Neural-network predictions for known or invented materials (not simulated directly)

When In2BAs3O12 in R-3 is calculated with ML-r2SCAN+U, the hole effective mass mh* is 13 m_0.
When a (0 1 0)-oriented In2SeS2 surface in Immm (from the bulk band edges) is calculated with ML-DFT (r2SCAN), the E_vac − E_VBM is 6.3 eV.
When VTe2Br2 (2L) is calculated with ML-r2SCAN+rVV10 (remark: this method failed a lab check), the separation energy per unit area is 0.24 J/m2.
When a ScIr2 contact on Si(111), with interfacial Pt is calculated with ML-r2SCAN with HSE06 band edges (remark: this method failed a lab check), the Ec − EF at the interface is 0.6 eV.
When Zr-terminated orthorhombic perovskite-structured SrZrO3(101) with an Os(0001) overlayer is calculated with ML-r2SCAN+rVV10 with HSE06 band edges, the Ec − EF at the interface is 2.3 eV.
We ran ML-DFT (r2SCAN) on In3PdSr3 in C2/m and found that its plasma frequency ωp is 2.9 eV.
We ran ML-r2SCAN+U, with HSE06's ε∞ on perovskite FeMn2SbO6 and found that its static relative permittivity is 26.
When SnK3O3 in P2_13 is calculated with ML-hybrid DFT (HSE06), the estimated E_gap is 3.5 eV.
We ran ML-r2SCAN+U+rVV10 on CoSe2O6F2 in P-3 (calculated at 300 K) and found that its lattice thermal conductivity κ_pure of isotopically pure material is 2.1 W/m·K.
When ordered GaAs0.75P0.25 in P-43m is calculated with ML-DFT (r2SCAN), the estimated E_gap is 1.3 eV.
We ran ML-hybrid DFT (HSE06) on ordered Ta1.8Nb0.2O5 in I-4 and found that its electronic contribution to the dielectric constant is 4.3.
When Na6Lu2Tl4Cl3F21 in P21 is calculated with ML-DFT (r2SCAN), the ΔHf is -2.8 eV/atom.